Crystal  Theory  Remark  Unrelaxed W_sep [J/m²]
film of RuOs on a-HfO2  ML-DFT-r2SCAN  a learned potential made the glass  2.17
film of AlRh on a-HfSiO4  ML-DFT-r2SCAN  a learned potential made the glass  1.12
film of crystalline TaNbN2 on a-ZrO2, with 4.5 interfacial O atoms per nm²  ML-DFT-r2SCAN  a learned potential made the glass  4.80
YZr on amorphous HfO2  ML-DFT-r2SCAN  a learned potential made the glass  3.63
film of BaCu on a-ZrO2, with 2 interfacial O atoms per nm²  ML-DFT-r2SCAN  a learned potential made the glass  2.77
film of BeTi on a-HfO2  ML-DFT-r2SCAN  a learned potential made the glass  3.90
crystalline PtZn on amorphous Al2O3  ML-DFT-r2SCAN  a learned potential made the glass  1.27
film of TiLa on a-HfO2  ML-DFT-r2SCAN  a learned potential made the glass  3.16
film of TiNi on a-ZrO2  ML-DFT-r2SCAN  a learned potential made the glass  3.74
film of Ag3Ir on a-ZrO2, with 2 interfacial O atoms per nm²  ML-DFT-r2SCAN  a learned potential made the glass  1.75
film of Sr3Au on a-ZrO2  ML-DFT-r2SCAN  a learned potential made the glass  2.65
film of Y3Ru on a-HfSiO4  ML-DFT-r2SCAN  a learned potential made the glass  2.72
film of Re3Ag on a-Al2O3  ML-DFT-r2SCAN  a learned potential made the glass  0.97
film of crystalline W3Pt on a-Al2O3, with 2 interfacial O atoms per nm²  ML-DFT-r2SCAN  a learned potential made the glass  2.35
largely disordered PdY on amorphous ZrO2  ML-DFT-r2SCAN  a learned potential made the glass  4.20
film of crystalline Re3W on a-HfO2, with 2 interfacial O atoms per nm²  ML-DFT-r2SCAN  a learned potential made the glass  2.34
film of Au3La on a-ZrO2, with 2 interfacial O atoms per nm²  ML-DFT-r2SCAN  a learned potential made the glass  2.98
film of Ag3Hf on a-ZrO2, with 4.5 interfacial O atoms per nm²  ML-DFT-r2SCAN  a learned potential made the glass  3.80
Mg3Au on amorphous Al2O3 with 4.5 O/nm² between them  ML-DFT-r2SCAN  a learned potential made the glass  2.96
film of Ta3W on a-Al2O3, with 4.5 interfacial O atoms per nm²  ML-DFT-r2SCAN  a learned potential made the glass  2.44
film of Ir3Zr on a-HfO2, with 4.5 interfacial O atoms per nm²  ML-DFT-r2SCAN  a learned potential made the glass  3.62
Ba3Pt on amorphous SiO2  ML-DFT-r2SCAN  a learned potential made the glass  2.36
film of crystalline MoHf on a-ZrO2, with 7 interfacial O atoms per nm²  ML-DFT-r2SCAN  a learned potential made the glass  3.74
film of Re3V on a-ZrO2  ML-DFT-r2SCAN  a learned potential made the glass  3.19